FeSbSe3 [P21/m], (30-1) surface by ML-r²SCAN+rVV10 → surface energy 0.23 J/m2